# Neural-network predictions for materials that may not exist (not first-principles results)

1. non-crystalline HfAlBiOxNy (Hf:Al:Bi = 56:26:18, O:N = 81:19): ML-r2SCAN+rVV10 (remark: a learned potential made the glass) density ρ 8.22 g/cm^3
2. EuSi2/InGaP2(110) stack: ML-r2SCAN interfacial energy -0.19 J/m²
3. Ta4AgGe [Fmm2]: ML-r2SCAN elastic shear modulus 94 GPa
4. double-layer Fe3S4: ML-r2SCAN+rVV10 (remark: this method failed a lab check) interfacial work of separation 0.381 J/m²
5. SrBeO2 [Cmce], H in an interstitial position: an ML model of the study of a defect (r2SCAN, against HSE06's band edges) (remark: further charges may be stable) defect formation energy for a midgap Fermi level, minimized over the allowed atomic chemical potentials 1.48 eV
6. Al(111) on TiAl-ended Ti3AlC(001) (antiperovskite structure): ML-r2SCAN+rVV10 (remark: this method failed a lab check) ideal work of separation (W_sep) 2.47 J/m²
7. ScCoTaZn [P4mm]: ML-r2SCAN estimated band-gap energy 0.00 eV
8. AlBO3 [P-3m1], V_B migration, ion charge: 2, path: the easiest: ML-r2SCAN on a learned potential's paths migration energy ΔEm 2.60 eV
9. Sr4MgTeAs2N2 [I-4m2]: ML-r2SCAN+rVV10 formation energy per atom -1.13 eV/atom
10. Bi(0001) coating on ZrO2(101) (tetragonal zirconia type): ML-r2SCAN+rVV10 (remark: this method failed a lab check) ideal work of separation (W_sep) 0.34 J/m²
11. P4/nmm NdSF(001)/Fm-3m CaSe(100) heterojunction: ML-r2SCAN+rVV10 with HSE06 band edges (remark: 4f levels left out) valence band lineup (NdSF measured from CaSe) -0.94 eV
12. Ba3Sr2O8 [R-3m], (0001) surface: an ML model of the study of adsorption in HSE06+D4 (starting from r2SCAN's structures) NH3 adsorption energy (HSE06+D4) -0.95 eV
13. C4H6DyFO6 [C2/m]: ML-r2SCAN electronic part of the relative permittivity at the r²SCAN level 2.58
14. Y4SnGeTe6 [P-3]: ML-r2SCAN bulk elastic modulus 37.3 GPa
15. Ti6Ga [P-31c], Ga diffusing interstitially, path: the easiest: ML-r2SCAN on a learned potential's paths migration energy ΔEm 0.73 eV
16. a-Sr0.8Ga0.2O1.1 gate dielectric on GaN: ML-r2SCAN with hybrid band edges (remark: a learned potential made the glass; this method failed a lab check) conduction band lineup (Sr0.8Ga0.2O1.1 measured from GaN) 1.20 eV